Machine-learning estimates for known or invented materials

compound & symmetry & case & theory & remark & result \\
\hline
Rh3Nb on amorphous HfSiO4 with 4.5 O/nm² between them & - & - & ML-DFT-r2SCAN & a learned potential made the glass & W$_{sep}$ (unrelaxed) 1.78 J/m² \\
tetragonal ZrAl$_3$(001) on rhombohedral As(0001) & - & - & ML-r2SCAN+rVV10 & this method failed a lab check & interface separation energy 1.44 J/m² \\
orthorhombic antiperovskite Sr$_3$SiO(100) on half-Heusler DyNiSb(110), fit 2 & - & - & ML-r2SCAN+rVV10 & this method failed a lab check & interface separation energy 1.24 J/m² \\
monoclinic Ba$_3$Ir$_2$O$_7$ & C2/c & - & ML-DFT-r2SCAN & - & estimated bandgap 0.00 eV \\
Gd2Si2O7 & C2/m & - & ML-DFT-HSE06 & - & estimated bandgap 6.44 eV \\
Ge$_{0.125}$Si$_{0.875}$/Al$_{0.25}$Ga$_{0.75}$As$_{0.125}$Sb$_{0.875}$ heterostructure (substrate: InP(110)) & - & - & ML-HSE06 + SOC & this method failed a lab check & hole barrier from the first layer into the second layer -0.49 eV \\
triclinic Sr$_2$HfBeW$_2$O$_{11}$ & P-1 & - & ML-r2SCAN+rVV10 & - & r2SCAN-BTE orientationally averaged lattice thermal conductivity at 300 K in the isotopically pure limit 2.77 W/(m·K) \\
hexagonal Zr(0001)/orthorhombic BaSiN$_2$(010) Schottky contact, fit 2 & - & - & ML-r2SCAN+rVV10 with HSE06 band edges & this method failed a lab check & Schottky barrier to the conduction band 3.22 eV \\
amorphous Ba40Si35Hf25 oxide & - & - & ML-r2SCAN with HSE06's shift & a learned potential made the glass; this method failed a lab check & estimated optical band gap (Tauc) 5.82 eV \\
triclinic Ni$_2$HfO$_4$ & P1 & V$_\text{O}$ migration, ion charge: -2, path: the easiest & ML-r2SCAN on a learned potential's paths & - & migration barrier E$_m$ 0.86 eV \\
TiPt3Al2 & Pmmm & (301) surface & ML-DFT-r2SCAN & - & work function Φ 4.68 eV \\
Sc3RhO6 & R-3 & interstitial H & an ML model of the study of a defect (r2SCAN, against HSE06's band edges) & further charges may be stable & ΔH$_f$ of the defect at E$_F$ = E$_{VBM}$ + E$_g$/2 in its most favorable growth limit 1.65 eV \\